amorphous (La2O3)0.865(Al2O3)0.058(BaO)0.077 by ML-r2SCAN with HSE06's shift (remark: a learned potential made the glass; this method failed a lab check) → estimated Tauc gap energy ET 4.89 eV
MnGeBO5 in P2_13 by ML-r2SCAN+U → ΔEf -2.13 eV atom⁻¹
Ti18MoPt19C8N4 in Pmmn by ML-r²SCAN → estimated bandgap 0.00 eV
YNiPd2Ga4 in R-3m by ML-r²SCAN → bulk modulus B 114 GPa